Values estimated by a neural network for real and hypothetical materials.

With ML-r2SCAN+rVV10, we obtain for the cubic AlP(110)/tetragonal CuInS2(101) interface (remark: this method failed a lab check) a work of separation per unit area of 1.12 J/m².